Values estimated by a neural network for materials that may not exist (not simulated directly):

We ran ML-r2SCAN+rVV10 shifted to the HSE06 gap on AsPHF (P2) and found that its refractive index n (λ = 589 nm) is 2.25. When K2PdF5 (P4/mmm) is calculated with ML-r2SCAN shifted to the HSE06 gap, the refractive index n (λ = 589 nm) is 2.00. We ran ML-r2SCAN shifted to the HSE06 gap on RhInSr2O5 (Cmc2_1) and found that its refractive index n (λ = 589 nm) is 2.23. When RhCa3O4 (P-1) is calculated with ML-r2SCAN shifted to the HSE06 gap, the refractive index n (λ = 589 nm) is 2.00. When Cr3KS5 (C2/m) is calculated with ML-r2SCAN+rVV10 shifted to the HSE06 gap, the refractive index n (λ = 589 nm) is 3.13. We ran ML-r2SCAN+rVV10 shifted to the HSE06 gap on Li10Se4O (I4/m) and found that its refractive index n (λ = 589 nm) is 2.08. When Ni2PdF8 (C2/m) is calculated with ML-r2SCAN shifted to the HSE06 gap, the refractive index n (λ = 589 nm) is 1.96. When RuCa2F8 (I-42d) is calculated with ML-r2SCAN shifted to the HSE06 gap, the refractive index n (λ = 589 nm) is 1.57. We ran ML-r2SCAN shifted to the HSE06 gap on CaBAsO5 (P3_121) and found that its refractive index n (λ = 589 nm) is 1.73. When AlLaS3 (Pnma) is calculated with ML-r2SCAN shifted to the HSE06 gap, the refractive index n (λ = 589 nm) is 2.76. We ran ML-r2SCAN shifted to the HSE06 gap on K2Cs2TeO5 (P4_2/mnm) and found that its refractive index n (λ = 589 nm) is 1.75. When ScNaRb6I4Br16 (P-1) is calculated with ML-r2SCAN+rVV10 shifted to the HSE06 gap, the refractive index n (λ = 589 nm) is 2.21. We ran ML-r2SCAN shifted to the HSE06 gap on AlGaMgS4 (I-4) and found that its refractive index n (λ = 589 nm) is 2.22. When Al2FeLi2Si3O13 (P2_1/m) is calculated with ML-r2SCAN+U shifted to the HSE06 gap, the refractive index n (λ = 589 nm) is 1.83. When KGeRhF6 (P-31c) is calculated with ML-r2SCAN shifted to the HSE06 gap, the refractive index n (λ = 589 nm) is 1.58. When Bi2Sr2Ba2S (I4/mmm) is calculated with ML-r2SCAN shifted to the HSE06 gap with spin–orbit coupling, the refractive index n (λ = 589 nm) is 3.39.